# Values estimated by a neural network (not calculations)

crystal	space group	method	remark	result
PtTiO4	I41md	ML-PBE0	without LO-TO splitting	highest zone-center phonon frequency 811 cm-1
a-W0.77Ti0.11Zn0.12O2.65	-	ML-r²SCAN+rVV10	a learned potential made the glass	formation energy -2.3 eV/atom
trigonal Te(10-10) grown on cubic K2O(110), fit 3	-	ML-r²SCAN+rVV10	this method failed a lab check	work of separation 0.8 J/m²
In1 Sb3 Sc4	Cmmm	ML-r²SCAN	-	phonon-limited resistivity at 300 K 25 μΩ cm
BeNiHfS4	R-3m	ML-r²SCAN+rVV10	-	estimated band gap 0.3 eV
Cr1 In2 Mn1 O6	P1	ML-HSE06	-	electronic permittivity 4.9
a-Ti0.4Sc0.31Ta0.21Si0.08O1.95	-	ML-r²SCAN+rVV10	a learned potential made the glass	density 4.9 g/cm³
Ce1 Cu8 V4(100) slab	I4/mmm	ML-RPBE	-	adsorption energy of H by RPBE -0.7 eV
a-As12Se62Si26	-	ML-r²SCAN+D3	a learned potential made the glass	formation energy -0.3 eV/atom
Ca2Pd2Al	Fdd2	ML-r²SCAN	-	bulk modulus 66 GPa
AgAuBr3	P1	ML-r²SCAN+rVV10	-	formation energy -0.2 eV/atom
GaAs0.75Sb0.25/Ge on GaSb(110)	-	ML-HSE06 + spin-orbit coupling	this method failed a lab check	hole barrier from the first layer into the second -0.3 eV